Machine-learning estimates for real and hypothetical materials (not calculations).

Calculations on Co$_{5}$FeSe$_{8}$ (space group F-43m, #216) (at a temperature of 300 K) with ML-r2SCAN yield a lattice contribution to thermal conductivity in the isotopically pure limit of 14 W/m-K.

With ML-r2SCAN, we obtain for LaAg(SeO$_{4}$)$_{2}$ (space group P-3m1, #164) (at a temperature of 300 K) a lattice contribution to thermal conductivity in the isotopically pure limit of 0.8 W/m-K.